Machine-learning estimates, not calculations

Formula, Case, Theory, Remark, Energy of the -2/-3 transition above the valence band top [eV]
monoclinic ZrO2, nearest-neighbour configuration of the O-on-Zr substitution and Ga at a site normally held by Zr, ML-predicted HSE06, shallow levels aren't counted, 3.46